According to ML-HSE06 on a learned potential's paths, migration of the K vacancy in K2TlPaF8 (I-4m2, No. 119) (ion charge: 2, path: the easiest) has a migration energy ΔEm of 0.65 eV. According to ML-r2SCAN+rVV10, Ta14Ge12.7Si4.3O69 glass (remark: a learned potential made the glass) has a material density of 5.33 g cm⁻³.